Estimates for ideal, clean interfaces

At the ML-estimated r2SCAN+rVV10 level, Ba₄As₂O (001) [I4/mmm] deposited on Ca₂ZnN₂ (001) [I4/mmm] shows a work of separation of 0.67 J/m².
According to ML-estimated r2SCAN+rVV10, HfRu (100) [Pm-3m] deposited on Pt (100) [Fm-3m] has a work of separation of 6.59 J/m².
At the ML-estimated r2SCAN+rVV10 level, I-42m Cu2CdSiTe4(001) on Fm-3m CaSe(100) shows a work of separation of 0.61 J/m².
According to ML-estimated r2SCAN+rVV10, Pbcn Mo2C(010) on P212121 BaSiO3(001) (remark: this method failed a lab check: work of separation) has a work of separation of 1.1 J/m².
At the ML-estimated r2SCAN+rVV10 level, Li (111) [Im-3m] deposited on TbZn (111) [Pm-3m] shows a work of separation of 1.7 J/m².
At the ML-estimated r2SCAN+rVV10 level, TiAl (101) [P4/mmm] deposited on LaPb₃ (110) [Pm-3m] shows a work of separation of 1.84 J/m².
At the ML-estimated r2SCAN+rVV10 level, VIr₃ (110) [Pm-3m] deposited on HgF₂ (100) [Fm-3m] (remark: this method failed a lab check: work of separation) shows a work of separation of 3.13 J/m².
At the ML-estimated r2SCAN+rVV10 level, AuSn (10-10) [P6₃/mmc] deposited on TaS₂ (0001) [P6₃/mmc] shows a work of separation of 0.9 J/m².
According to ML-estimated r2SCAN+rVV10, PtCoO₂ (0001) [R-3m] deposited on Sr₂Ru₃O₁₀ (100) [C2/m] has a work of separation of 2.42 J/m².
At the ML-estimated r2SCAN+rVV10 level, Hf₂Ge (112) [I4/mcm] deposited on Nb₂AlC (0001) [P6₃/mmc] shows a work of separation of 4.4 J/m².
At the ML-estimated r2SCAN+rVV10 level, Im-3m V(110) on I4122 CdAs2(100) (remark: this method failed a lab check: work of separation) shows a work of separation of 2.98 J/m².
According to ML-estimated r2SCAN+rVV10, Ru₅Si₃ (010) [Pbam] deposited on ScGe₂ (010) [Cmcm] has a work of separation of 3.79 J/m².